Estimates, from a fitted model

Each compound, then its ML-estimated bulk modulus [GPa]
Ba₂PrAlHg₄Pd is 45.9
B₀.₁Fe₀.₉O₂H is 118
PdMnO₂ is 153
Zr₄CoBi₂ is 97
Sr₀.₉₂Co₄Ge₅.₁Sb₆.₉ is 97
CaSn₂NiO₆ (C2/c, No. 15) is 157
In₀.₁₃₄₈Ga₀.₄₀₄₂V₃S₄ is 98
YSi3 is 91
CaCS₃ (R-3c, No. 167) is 36.2
In₂Mo₂N is 131
Ce₃P₂O₈ is 113
LaGa2Si2 is 80
GaInSe₃ is 36.4
Os₂Tl is 199
PrFe₀.₃Ru₀.₇AsO is 111
CLaRh₂S₂ is 124
Mo6Ir8K (R-3) is 245
TaC₀.₉₅₄₂Sb₀.₀₃₉₈ is 325
Ag₅Pt is 132
TmBr₂ is 21.9
LiGaGe2O6 is 112
Y2Zr4N6C is 204
KCr(ZrO₃)₂ is 144
Ti₃V₆CO₂₂ is 60
VAu is 177
V₀.₉₇Nb₀.₀₃ is 162
Y₀.₉₅Au₀.₀₅Os₄P₁₂ is 192
Bi₂SeI is 37.5
Be₂HN (R-3m, No. 166) is 89
Ho₃In₂Au is 74
TaAuO₄ is 109
Ti2AlC0.46N0.54 is 157